Estimates from a network trained on simulations for known or invented materials (not first-principles results):

Y2Ti33Fe3Ag in R3m by ML-DFT (r2SCAN) → heat of formation 0.04 eV atom⁻¹
RbHf15N8 in Imm2 by ML-DFT (r2SCAN) → heat of formation -1.22 eV atom⁻¹
SnZr2N4 in P1 by ML-hybrid DFT (HSE06) → heat of formation -1.00 eV atom⁻¹
MgPdPtCu in F-43m by ML-DFT (r2SCAN) → heat of formation -0.50 eV atom⁻¹